- YAg5Te4 in Immm, No. 71: ML-r²SCAN+rVV10 me* 0.145 m_0
- CaGe(PO4)2 in P3m1, No. 156: ML-r²SCAN me* 0.57 m_0